Estimates for ideal, clean interfaces

monoclinic BiSe₂(100) covered by perovskite SrBiO₃(10-1) | surrogate r²SCAN+rVV10 | work of separation: 0.98 J/m²
rhombohedral KYS₂(0001) covered by xenotime TbPO₄(100) | surrogate r²SCAN+rVV10 | work of separation: 0.31 J/m²
cubic LaN(100) covered by orthorhombic PtGe₂(010) | surrogate r²SCAN+rVV10 (remark: this method failed a lab check: work of separation) | work of separation: 1.55 J/m²
Pnma ThSe2(100) on P4/nmm AgLaOS(001) | surrogate r²SCAN+rVV10 | work of separation: 0.77 J/m²
Zn(0001) on Nb-ended Nb2AlC(0001) (211 MAX structure) | surrogate r²SCAN+rVV10 (remark: this method has passed no lab check, and failed one on pairs that react) | work of separation: 3.43 J/m²
Ag(111)/Pd₂Si(0001) interface | surrogate r²SCAN+rVV10 (remark: this method has passed no lab check, and failed one on pairs that react) | work of separation: 2.29 J/m²
cubic AgBr(100) covered by antifluorite K₂S(110) | surrogate r²SCAN+rVV10 | work of separation: 0.78 J/m²
Pm-3m LuPd(111) on Fm-3m Ag(100) | surrogate r²SCAN+rVV10 | work of separation: 2.34 J/m²
Fm-3m LaTe(100) on Pm-3m PdCu3(100) | surrogate r²SCAN+rVV10 | work of separation: 2.13 J/m²
Pm-3m LiTl(100) on P63/mmc Co(10-10) | surrogate r²SCAN+rVV10 | work of separation: 2.19 J/m²
cubic BeSe(100) covered by hexagonal NiAs(10-10) | surrogate r²SCAN+rVV10 (remark: this method failed a lab check: work of separation) | work of separation: 0.58 J/m²
tetragonal Ba₂CaWO₆(110) covered by cubic InAs(100) | surrogate r²SCAN+rVV10 | work of separation: 1.26 J/m²
hexagonal Mg(10-11) covered by cubic DyH₂(111) | surrogate r²SCAN+rVV10 | work of separation: 1.11 J/m²
pyrite-type PdAs₂(100) covered by tetragonal TaMoN(001) | surrogate r²SCAN+rVV10 | work of separation: 1.99 J/m²
TiO₂(110) [P4₂/mnm] covered by CsCl-type YbIn(110) | surrogate r²SCAN+rVV10 (remark: this method failed a lab check: work of separation) | work of separation: 1.91 J/m²
hexagonal WSe₂(0001) covered by orthorhombic AuSn₄(001) | surrogate r²SCAN+rVV10 (remark: this method failed a lab check: work of separation) | work of separation: 0.38 J/m²
orthorhombic VB(010) covered by hexagonal NbN(10-11) | surrogate r²SCAN+rVV10 | work of separation: 4.33 J/m²
β-BeO₂H₂(011) covered by hexagonal LaGa₂(10-12) | surrogate r²SCAN+rVV10 (remark: this method failed a lab check: work of separation) | work of separation: 0.94 J/m²
tetragonal Sr₃Ti₂O₇(001) covered by tetragonal SnO₂(100) | surrogate r²SCAN+rVV10 | work of separation: 0.78 J/m²
orthorhombic MgSiN₂(010) covered by cubic HfN(100) | surrogate r²SCAN+rVV10 (remark: this method failed a lab check: work of separation) | work of separation: 1.75 J/m²
orthorhombic LiB₃O₅(100) covered by cubic BeSe(110) | surrogate r²SCAN+rVV10 | work of separation: 1 J/m²
cubic CsPbF₃(100) covered by B2 TiRe(110) | surrogate r²SCAN+rVV10 (remark: this method failed a lab check: work of separation) | work of separation: 1.37 J/m²
orthorhombic PtGe₂(110) covered by orthorhombic FeB(110) | surrogate r²SCAN+rVV10 | work of separation: 1.86 J/m²
I4/mmm NbPd3(001) on R-3m Sr2NI(11-20) | surrogate r²SCAN+rVV10 (remark: this method failed a lab check: work of separation) | work of separation: 1.79 J/m²